Learned estimates of DFT results for real and hypothetical materials (not calculations)

ML-r2SCAN gives tetragonal Ac2O2Te in No. 139 (remark: without LO-TO splitting) a highest phonon wavenumber at q = 0 (without LO–TO splitting) of 410 cm-1.
ML-HSE06 gives the (20-1) monoclinic InTa(SiO4)2 surface in No. 12 (from the bulk band edges) a valence band maximum below the vacuum level of 9.57 eV.
ML-r2SCAN gives the (110) cubic MgSe surface in No. 205 a valence band maximum below the vacuum level of 6.12 eV.
ML-r²SCAN+rVV10 gives bilayer SnP2S6 (remark: this method failed a lab check) an interlayer separation energy of 0.245 J/m².
ML-r²SCAN+rVV10 with HSE06 band edges predicts that the As self-interstitial in tetragonal RaBe2As2 in No. 139 (at the defect's most favorable μ limit) (remark: further charges may be stable) has a defect formation energy E^f for a mid-gap Fermi level of 2.75 eV.
ML-r²SCAN+rVV10 predicts that monoclinic SrMnHf2S6 in No. 12 has a shear modulus G of 26.8 GPa.
ML-r²SCAN and r²SCAN+rVV10 predicts that cubic K8SnSb4 in No. 227 has a static k value of 8.9.
ML-PBEsol gives NiIn3 in Cmc21 a bulk resistivity at room temperature of 17.3 μΩ·cm.
ML-r²SCAN+rVV10 with HSE06 band edges predicts that Pd(111) on BN(0001) (layered boron nitride structure) has a Schottky barrier to the conduction band of 3.57 eV.
ML-r²SCAN+rVV10 predicts that hexagonal Tl2V3HS6 in No. 193 has a predicted band-gap energy of 0.04 eV.
ML-r2SCAN predicts that the gold–niobium anti-site defect pair in tetragonal Nb3Au2 in No. 139 (charge: 0) has a defect formation energy E_form of a closely spaced antisite pair of 1.36 eV.
ML-r²SCAN+rVV10 with HSE06 band edges gives I41md NbP(101) on R-3c AlF3(01-12) (remark: this method failed a lab check) a Schottky barrier to the conduction band of 3.15 eV.
ML-HSE06 + SOC gives Ga0.8125In0.1875Sb/In0.8125Ga0.1875As0.875Sb0.125 on a (001) InP substrate (remark: this method failed a lab check) a band offset CBM(In0.8125Ga0.1875As0.875Sb0.125) − CBM(In0.1875Ga0.8125Sb) of -0.86 eV.
ML-HSE06 predicts that hexagonal KAgPuSe2S in No. 189 has a predicted band-gap energy of 0.45 eV.
ML-HSE06 + SOC predicts that Al0.4375Ga0.5625As/In0.1875Al0.0625Ga0.75As0.5P0.5 on GaAs(001) (remark: this method failed a lab check) has a band offset CBM(In0.1875Al0.0625Ga0.75As0.5P0.5) − CBM(Al0.4375Ga0.5625As) of -0.22 eV.
ML-r2SCAN gives the (1-12) triclinic ZrCr3Ge3P2S2 surface in No. 1 a WF of 4.63 eV.
ML-r²SCAN+rVV10 gives orthorhombic HgH2SeBr2 in No. 36 a hole mass of 1.96 m_e.
ML-r²SCAN+U predicts that the (001) monoclinic MnInC2O6 surface in No. 15 (from the bulk band edges) has a valence band maximum below the vacuum level of 6.22 eV.
ML-r2SCAN gives orthorhombic HfTi3N4 in No. 65 a bulk resistivity at room temperature of 20.8 μΩ·cm.
ML-r²SCAN+rVV10 gives monoclinic AsOF in No. 11 an effective mass of electrons of 1.04 m_e.
ML-r2SCAN predicts that monoclinic CaGa2TeO6 in No. 15 has a static k value of 12.3.
ML-HSE06 gives tetragonal SrAl2Te4 in No. 97 a predicted band-gap energy of 2.18 eV.
ML-r²SCAN with HSE06 band edges predicts that PtGa2 on InGaAs2 (001) (remark: this method failed a lab check) has a Schottky barrier to the conduction band of 0.06 eV.
ML-r²SCAN+rVV10 gives triclinic C2H6BF4N5 in No. 2 a formation energy of -1.02 eV atom⁻¹.
ML-r2SCAN predicts that monoclinic Li4CdGe2Se7 in No. 9 (remark: without LO-TO splitting) has a highest phonon wavenumber at q = 0 (without LO–TO splitting) of 375 cm-1.
ML-r2SCAN gives amorphous Al2O3 with a largely disordered Sr overlayer (remark: a learned potential made the glass) an unrelaxed W_sep of 2.88 J/m².
ML-r²SCAN+rVV10 with HSE06 band edges predicts that c-BN (110) with a CdCl2 (0001) overlayer has a band offset VBM(CdCl2) − VBM(BN) of -0.95 eV.
ML-r²SCAN+rVV10 predicts that YNiTiS5 in Pnnm has a shear modulus G of 42.6 GPa.
ML-r²SCAN+rVV10 predicts that Sn-terminated 211 MAX-type Ti2SnC (0001) with an Al (111) overlayer (remark: this method failed a lab check) has a work of separation (WoS) of 1.67 J/m².
ML-r²SCAN+rVV10 gives Ni(111) on Ta2C(01−11) (anti-CdI2 structure) (remark: this method failed a lab check) a work of separation (WoS) of 4.34 J/m².
ML-r2SCAN gives monoclinic Zr2Ti4AlInIr in No. 12 a shear modulus G of 58 GPa.
ML-r2SCAN gives tetragonal Sc2Co3IrP4 in No. 115 a bulk elastic modulus of 191 GPa.